{"compound": "monoclinic Ag5Al10K5Te12Se8", "space_group": "P2_1", "method": "ML-r²SCAN", "estimated energy band gap [eV]": 2.14}
{"compound": "cubic Ni3Ge(100) deposited on c-BN(110)", "method": "ML-r2SCAN+rVV10 with HSE06 band edges", "remark": "this method failed a lab check", "electron injection barrier [eV]": 3.11}